amorphous Zn75Sn12Al13 oxide by ML-r²SCAN+rVV10 (remark: a learned potential made the glass) => cation coordination number (mean) 4.41
La₀.₅₉Zr₀.₂₂Te₀.₁₉O₁.₇ glass by ML-r²SCAN+rVV10 (remark: a learned potential made the glass) => cation coordination number (mean) 6.16
amorphous Al65Si35 oxynitride with 31% N by ML-r²SCAN+rVV10 (remark: a learned potential made the glass) => cation coordination number (mean) 4.25
magnesium boron oxynitride glass (Mg₀.₅₇B₀.₄₃O₀.₇₅₃N₀.₃₀₈) by ML-r²SCAN+rVV10 (remark: a learned potential made the glass) => cation coordination number (mean) 4.01
aluminum hafnium silicon oxynitride glass (Al₀.₅₅Hf₀.₃₄Si₀.₁₁O₀.₇₉₂N₀.₆₂₂) by ML-r²SCAN+rVV10 (remark: a learned potential made the glass) => cation coordination number (mean) 4.80
aluminum yttrium silicon hafnium oxynitride glass (Al₀.₅₆Y₀.₂₅Si₀.₁₂Hf₀.₀₇O₁.₀₆₃N₀.₃₅₄) by ML-r²SCAN+rVV10 (remark: a learned potential made the glass) => cation coordination number (mean) 4.87
Si₀.₆₅La₀.₂₃Al₀.₁₂O₁.₈₂ glass by ML-r²SCAN+rVV10 (remark: a learned potential made the glass) => cation coordination number (mean) 4.70
Nb₀.₇₁P₀.₂₉Ox glass by ML-r²SCAN+rVV10 (remark: a learned potential made the glass) => cation coordination number (mean) 5.07
Zn₀.₇₈Zr₀.₂₂Ox glass by ML-r²SCAN+rVV10 (remark: a learned potential made the glass) => cation coordination number (mean) 4.60
amorphous Si69Zr31 oxynitride with 45% N by ML-r²SCAN+rVV10 (remark: a learned potential made the glass) => cation coordination number (mean) 4.57
LaAlOx glass (La:Al = 93:7) by ML-r²SCAN+rVV10 (remark: a learned potential made the glass) => cation coordination number (mean) 6.18
amorphous Hf85Zr15 oxide by ML-r²SCAN+rVV10 (remark: a learned potential made the glass) => cation coordination number (mean) 6.48
Si₀.₅₈Ca₀.₃₇Al₀.₀₅O₁.₆ glass by ML-r²SCAN+rVV10 (remark: a learned potential made the glass) => cation coordination number (mean) 4.78
amorphous Si63Au37 oxynitride with 19% N by ML-r²SCAN+rVV10 (remark: a learned potential made the glass) => cation coordination number (mean) 4.34
amorphous Zn51Ga28Hf14Sn7 oxide by ML-r²SCAN+rVV10 (remark: a learned potential made the glass) => cation coordination number (mean) 4.72
Si₀.₇Al₀.₁₅Hf₀.₁₅O₁.₉₃ glass by ML-r²SCAN+rVV10 (remark: a learned potential made the glass) => cation coordination number (mean) 4.26
Al₀.₆₁Si₀.₂₇Li₀.₁₂O₁.₅₂ glass by ML-r²SCAN+rVV10 (remark: a learned potential made the glass) => cation coordination number (mean) 4.26
Si₀.₇₇Ge₀.₁₆La₀.₀₇Ox glass by ML-r²SCAN+rVV10 (remark: a learned potential made the glass) => cation coordination number (mean) 4.14
silicon aluminum oxynitride glass (Si₀.₉₃Al₀.₀₇O₀.₂₃₆N₁.₁₅₃) by ML-r²SCAN+rVV10 (remark: a learned potential made the glass) => cation coordination number (mean) 4.02
Si₀.₅La₀.₃₆Ti₀.₁₄O₁.₈₂ glass by ML-r²SCAN+rVV10 (remark: a learned potential made the glass) => cation coordination number (mean) 5.38
Nb₀.₅₄Ge₀.₄₆O₂.₂₇ glass by ML-r²SCAN+rVV10 (remark: a learned potential made the glass) => cation coordination number (mean) 4.84
In₀.₄₅W₀.₂₈Al₀.₂₇O₁.₉₂ glass by ML-r²SCAN+rVV10 (remark: a learned potential made the glass) => cation coordination number (mean) 5.21
amorphous Ta51Zr27Hf22 oxide by ML-r²SCAN+rVV10 (remark: a learned potential made the glass) => cation coordination number (mean) 6.11
Hf₀.₇₈La₀.₁₆Si₀.₀₆Ox glass by ML-r²SCAN+rVV10 (remark: a learned potential made the glass) => cation coordination number (mean) 6.36
amorphous silicon yttrium lanthanum oxynitride (Y/(Si+Y+La) = 0.31, La/(Si+Y+La) = 0.07, N/(N+O) = 0.23) by ML-r²SCAN+rVV10 (remark: a learned potential made the glass) => cation coordination number (mean) 4.98
silicon aluminum boron oxynitride glass (Si₀.₆Al₀.₃₁B₀.₀₉O₀.₄₉₁N₀.₈₇₃) by ML-r²SCAN+rVV10 (remark: a learned potential made the glass) => cation coordination number (mean) 3.98
Si₀.₃₆Hf₀.₂₇La₀.₂₅Ta₀.₁₂O₁.₉₄ glass by ML-r²SCAN+rVV10 (remark: a learned potential made the glass) => cation coordination number (mean) 5.59
In₀.₅Hf₀.₂₈Zn₀.₂₂O₁.₅₃ glass by ML-r²SCAN+rVV10 (remark: a learned potential made the glass) => cation coordination number (mean) 5.50
amorphous Al89Mg11 oxynitride with 50% N by ML-r²SCAN+rVV10 (remark: a learned potential made the glass) => cation coordination number (mean) 4.19
amorphous Hf47Si30La23 oxynitride with 29% N by ML-r²SCAN+rVV10 (remark: a learned potential made the glass) => cation coordination number (mean) 5.61
amorphous Cr45Zn40Ge15 oxide by ML-r²SCAN+rVV10 (remark: a learned potential made the glass) => cation coordination number (mean) 4.64
Nb₀.₅₇B₀.₂₁P₀.₁₃In₀.₀₉O₂.₂ glass by ML-r²SCAN+rVV10 (remark: a learned potential made the glass) => cation coordination number (mean) 4.88